Surrogate-model predictions

At the ML-predicted r2SCAN level, H_Ni–V_Ni pair in NiSi (orthorhombic) shows a migration barrier of 1.46 eV. According to ML-HSE06, Ga at a Be site next to W at a Be site in wurtzite BeO has a binding energy with pair and constituents neutral of 1.5 eV. According to surrogate HSE06, one La atom in place of a host Zn atom as a nearest neighbour of one Mg atom in place of a host Zn atom in InGaZnO4 (P2/m) (an ordered alloy) has a reaction energy gain for La_Zn(+1) + Mg_Zn(0) → La_Zn–Mg_Zn(+1) of 0.07 eV. According to surrogate HSE06, an interstitial Li atom in the first coordination shell of the As_O substitutional defect in monoclinic ZrO2 has a Fermi-level-dependent binding energy at the host's own trapped hole's level of -0.63 eV. At the surrogate HSE06 level, As interstitial in the +3 charge state in Al2O3 (R-3c) (corundum) shows a migration barrier of 3.02 eV. According to ML-HSE06, Te at a site normally held by As as a nearest neighbour of the Mn interstitial in CuAu-I ordered InGaAs2 (P-4m2) (an ordered alloy) has a binding energy evaluated at mid-gap of -0.11 eV. According to surrogate HSE06, a complex of Hf substituting for O and a single Lu atom replacing Hf at nearest-neighbour separation in monoclinic HfO2 has a binding energy of the complex formed via Hf_O(0) + Lu_Hf(-1) → Hf_O–Lu_Hf(-1) of 0.39 eV. According to ML-predicted HSE06, a complex of substitutional Ge on the Si sublattice and P in place of one N atom in Si2N2O (Cmc21) has an association energy for Ge_Si(-2) + P_N(0) → Ge_Si–P_N(-2) of 0.97 eV. According to estimated HSE06, the nearest-neighbour configuration of the Ca-on-Al substitution and B on the La sublattice in rhombohedral LaAlO3 (R-3c) has a complex binding energy for total charge -1 of 0.81 eV. According to ML-estimated hybrid DFT (HSE06), a complex of substitutional S on the O site and vanadium in an interstitial position in wurtzite OZn has a binding energy (positive means attraction) for S_{O}^{0} + vanadium_{i}^{2+} → (S_{O}-vanadium_{i})^{2+} of 0.08 eV. At the ML-r2SCAN level, diffusing Fe interstitials with charge +1 in SiC (F-43m) (3C) shows a kinetic barrier to long-range diffusion of 2.56 eV. At the estimated HSE06 level, the first-neighbour pair formed by the Be interstitial and Ta on the Sn sublattice in rutile SnO2 (P42/mnm) shows a binding energy for E_F pinned at the valence band's top of -0.67 eV. According to ML-predicted r2SCAN, the Nb_Mo-V_Mo pair in bcc Mo has a diffusion barrier of 1.49 eV. At the ML-predicted r2SCAN level, Cl on the O site paired with a O vacancy in charge state +1 in rock-salt MgO shows a kinetic barrier to long-range diffusion of 4.62 eV. At the ML-HSE06 level, a nearest-neighbor pair of substitutional Y on the Ga sublattice and an In_Ga substitution in beta-Ga2O3 (C2/m) shows a complex binding energy with E_F at the host's own trapped hole's level of -0.02 eV. According to estimated r2SCAN, In(i) in charge state +1 in zinc-blende CdTe has a migration barrier of 0.9 eV.